1. Co5Nb6 (Immm): ML-DFT (r2SCAN) σ_abs/V for a small spherical nanoparticle in water at λ = 700–1350 nm 3.65 μm²/μm³
2. YGa3 (I4/mmm): ML-DFT (r2SCAN) σ_abs/V for a small spherical nanoparticle in water at λ = 700–1350 nm 3.21 μm²/μm³
3. Zr3Ni2P3 (Cmcm): ML-DFT (r2SCAN) σ_abs/V for a small spherical nanoparticle in water at λ = 700–1350 nm 5.43 μm²/μm³
4. In4As3Se (Cmmm): ML-DFT (r2SCAN) σ_abs/V for a small spherical nanoparticle in water at λ = 700–1350 nm 10.5 μm²/μm³